Surrogate-model predictions

| Crystal | Space group | Case | Theory | Result |
|---|---|---|---|---|
| GeO2 | P42/mnm | Co(i)(+2), rutile | estimated r2SCAN | migration barrier 0.49 eV |
| Al2O3 | C2/m | interstitial Ru atom in the +2 charge state, θ-phase | ML-r2SCAN | kinetic barrier to long-range diffusion 1.13 eV |
| Y2O3 | Ia-3 | Mn migration by the vacancy mechanism, bixbyite, on Y's site, paired with a vacancy of Y, charge -4 | ML-r2SCAN | kinetic barrier to long-range diffusion 2.21 eV |
| HfO2 | Pca21 | Y_Hf bound to a nearest-neighbour Hf vacancy carrying total charge -5, polar orthorhombic | ML-estimated r2SCAN | energy barrier for diffusion (excluding formation) 2.77 eV |
| zinc-blende ZnSe | - | Ge_int^+4 | estimated r2SCAN | rate-limiting migration barrier 1.57 eV |
| bulk hexagonal BN | - | interstitially diffusing Cr in the 0 charge state | ML-predicted r2SCAN | diffusion barrier 0.28 eV |
| CdTe | - | mobile interstitial N carrying total charge -1, zinc-blende | surrogate HSE06 | migration energy 1.05 eV |
| WSe2 | P63/mmc | interstitial phosphorus diffusion, bulk 2H, charge -1 | ML-predicted r2SCAN | long-range migration barrier 1.2 eV |
| ZrO2 | P42/nmc | interstitially diffusing Ga in the +3 charge state, tetragonal | ML-r2SCAN | migration barrier 1.98 eV |
| 3C-SiC | - | O_Si bound to a nearest-neighbour Si vacancy carrying total charge 0 | estimated r2SCAN | kinetic barrier to long-range diffusion 5.23 eV |
| C | - | interstitially diffusing Al in charge state -1, diamond-cubic | surrogate r2SCAN | hopping barrier for long-range diffusion 3.15 eV |
| BeO | - | S substituting O and migrating via a O vacancy with charge +2, wurtzite | ML-estimated r2SCAN | migration enthalpy 2.9 eV |
| La2O3 | P-3m1 | +3 state of Cl interstitial, hexagonal | surrogate r2SCAN | migration energy 1.64 eV |